These calculated values have been blurred a little, so none is exact

* o-HfO2 [Pca21], pair made of yttrium at the hafnium position and lanthanum at the hafnium position: approximate HSE06 (remark: the host may rearrange around La_Hf–Y_Hf(+1)) (0/1+) donor level below the conduction band 5.68 eV